compound & symmetry & system & theory & remark & result \\
\hline
BaY$_2$GeN$_4$ & Cmcm & neutral N vacancy defect (VN), nitrogen chemical potential at its upper limit & ML-r²SCAN & - & formation energy 2.01 eV \\
Rb$_6$Si$_{10}$O$_{23}$ & Amm2 & - & ML-r²SCAN & - & shear modulus 29.7 GPa \\
TmLu$_{15}$O$_{24}$ & Cmcm & - & ML-HSE & 4f levels left out & predicted band gap 5.24 eV \\
Li$_2$NiSiTe$_4$ & Pmn2$_1$ & - & ML-HSE06+D3 & - & predicted band gap 1.31 eV \\